Output of a DFT surrogate for known or invented materials (not first-principles results)

[ML-r2SCAN+rVV10] amorphous In86Sn8Al6 oxide (remark: a learned potential made the glass): modulus of elasticity = 112 GPa
[ML-r2SCAN+rVV10] amorphous Zn57Si26W17 oxide (remark: a learned potential made the glass): modulus of elasticity = 66 GPa
[ML-r2SCAN+rVV10] a-As31Ge30Te39 (remark: a learned potential made the glass): modulus of elasticity = 26.7 GPa
[ML-r2SCAN+rVV10] amorphous Pb56Te44 oxide (remark: a learned potential made the glass): modulus of elasticity = 29.0 GPa
[ML-r2SCAN+rVV10] amorphous La45Sb31Zn24 oxide (remark: a learned potential made the glass): modulus of elasticity = 80 GPa
[ML-r2SCAN+rVV10] a-Ta0.97Zr0.03O2.485 (remark: a learned potential made the glass): modulus of elasticity = 93 GPa
[ML-r2SCAN+rVV10] a-As21S46Se33 (remark: a learned potential made the glass): modulus of elasticity = 11.9 GPa
[ML-r2SCAN+rVV10] a-As24Ge21S9Te46 (remark: a learned potential made the glass): modulus of elasticity = 21.4 GPa
[ML-r2SCAN+rVV10] a-Ta2O5-Bi2O3-TiO2 (18.2 mol% TiO2 and 16.4 mol% Bi2O3, balance Ta2O5) (remark: a learned potential made the glass): modulus of elasticity = 85 GPa
[ML-r2SCAN+rVV10] a-Ge0.7Se0.3 (remark: a learned potential made the glass): modulus of elasticity = 53 GPa
[ML-r2SCAN+rVV10] amorphous Sb18Te71S11 (remark: a learned potential made the glass): modulus of elasticity = 20.1 GPa
[ML-r2SCAN+rVV10] a-Nb2O5-La2O3 (35 mol% La2O3, balance Nb2O5) (remark: a learned potential made the glass): modulus of elasticity = 73 GPa
[ML-r2SCAN+rVV10] a-Ta0.8Al0.2O2.3 (remark: a learned potential made the glass): modulus of elasticity = 93 GPa
[ML-r2SCAN+rVV10] amorphous Zn47W27Ge26 oxide (remark: a learned potential made the glass): modulus of elasticity = 58 GPa
[ML-r2SCAN+rVV10] a-In2O3-B2O3-SnO2-GeO2 (22 mol% SnO2, 14.4 mol% B2O3 and 8.5 mol% GeO2, balance In2O3) (remark: a learned potential made the glass): modulus of elasticity = 102 GPa
[ML-r2SCAN+rVV10] a-Ga2O3-PbO-Al2O3 (35.9 mol% Ga2O3 and 4.9 mol% Al2O3, balance PbO) (remark: a learned potential made the glass): modulus of elasticity = 47.5 GPa
[ML-r2SCAN+rVV10] a-Ta2O5-Al2O3-BaO (31.9 mol% BaO and 26.9 mol% Al2O3, balance Ta2O5) (remark: a learned potential made the glass): modulus of elasticity = 81 GPa
[ML-r2SCAN+rVV10] a-Ga58Ge24S6Te12 (remark: a learned potential made the glass): modulus of elasticity = 71 GPa
[ML-r2SCAN+rVV10] a-Ta0.91Ga0.05B0.04O2.41 (remark: a learned potential made the glass): modulus of elasticity = 89 GPa
[ML-r2SCAN+rVV10] a-Si0.15B0.56C0.29 (ρ = 1.877 g/cm³) (remark: a learned potential made the glass): modulus of elasticity = 153 GPa
[ML-r2SCAN+rVV10] amorphous W80Pb20 oxide (remark: a learned potential made the glass): modulus of elasticity = 33.7 GPa
[ML-r2SCAN+rVV10] a-Ge9Se6Te85 (remark: a learned potential made the glass): modulus of elasticity = 18.7 GPa
[ML-r2SCAN+rVV10] a-P0.57Si0.43OxNy (N/(N+O) = 0.34) (remark: a learned potential made the glass): modulus of elasticity = 100 GPa
[ML-r2SCAN] amorphous Zr55Fe20Y25 (remark: a learned potential made the glass; the modulus is about 15% above a fully relaxed glass's): modulus of elasticity = 54 GPa
[ML-r2SCAN+rVV10] amorphous Ca50Si26Al24 oxide (remark: a learned potential made the glass): modulus of elasticity = 80 GPa
[ML-r2SCAN+rVV10] amorphous Ge38Ga33Mo15Si14 oxide (remark: a learned potential made the glass): modulus of elasticity = 54 GPa
[ML-r2SCAN+rVV10] a-Al2O3-HfO2-La2O3-ZrO2 (28.5 mol% Al2O3, 17.5 mol% La2O3 and 17.5 mol% ZrO2, balance HfO2) (remark: a learned potential made the glass): modulus of elasticity = 120 GPa
[ML-r2SCAN+rVV10] a-Lu2O3-SiO2-TiO2 (29 mol% Lu2O3 and 19.4 mol% TiO2, balance SiO2) (remark: a learned potential made the glass): modulus of elasticity = 96 GPa
[ML-r2SCAN+rVV10] amorphous Sn61In29W5Ta5 oxide (remark: a learned potential made the glass): modulus of elasticity = 117 GPa
[ML-r2SCAN+rVV10] a-Al0.52Si0.48OxNy (N/(N+O) = 0.12) (remark: a learned potential made the glass): modulus of elasticity = 121 GPa
[ML-r2SCAN+rVV10] amorphous Si42N18C32H8 at 2.429 g/cm³ (remark: a learned potential made the glass): modulus of elasticity = 198 GPa
[ML-r2SCAN+rVV10] a-Ge26In27Sc37Se10 (remark: a learned potential made the glass): modulus of elasticity = 66 GPa